# A fitted model's guesses for known or invented materials

- MnPdTeO6 [P-31c]: ML-r2SCAN+U and HSE06 electronic permittivity 5.4
- Mn3FeN [Pm-3m], Mn migration by the vacancy mechanism, path: the easiest: ML-r2SCAN on a learned potential's paths migration barrier 1.0 eV
- GaZn₂Sn₄Zr [P4/mmm]: ML-r2SCAN phonon-limited resistivity at 300 K 28 μΩ cm
- single-layer ZrNCl contacted by Ti (112̄0): ML-r2SCAN+rVV10 with HSE06 band edges (remark: this method failed a lab check) electron barrier -0.2 eV
- CoRh2Sn4 [R-3m]: ML-r2SCAN predicted band gap 0.0 eV
- C₁₄H₂₈N₂O₆ [P1̄]: ML-r2SCAN mean linear thermal expansion at 300 K 24 ppm/K
- amorphous Te₀.₅₂Se₀.₄₄Ge₀.₀₄: ML-r2SCAN with HSE06's shift (remark: a learned potential made the glass; this method failed a lab check) predicted Tauc gap 0.7 eV
- WSc₂O₆ [P321]: ML-r2SCANh static dielectric constant 28
- Si0.375Ge0.625/Si0.0625Ge0.9375 on Si(001): ML-HSE06 with spin–orbit coupling (remark: this method failed a lab check) hole barrier from the first layer into the second -0.3 eV
- Tl₁₈Zr₄As₅P₂S₁₉ [P4/mmm]: ML-r2SCAN plasma frequency 2.0 eV
- GeSiO₄ [P2₁], (001) surface plane: ML-r2SCAN surface energy 1.2 J/m2
- single-layer WSSe (S side down) contacted by Mo (110): ML-r2SCAN+rVV10 with HSE06 band edges (remark: this method failed a lab check) electron barrier 0.6 eV